Rough figures, taken from calculations and perturbed at random

formula; case; functional; remark; long-range migration barrier (along [0 0 1]) [eV]
hafnon, HfSiO4; Cl(i) in the +1 charge state; approximate HSE06; The lowest form's or the saddle's largest moves, in the smaller cell and then in HSE06, add up to over 0.8 Å, so HSE06's value is less sure; 0.2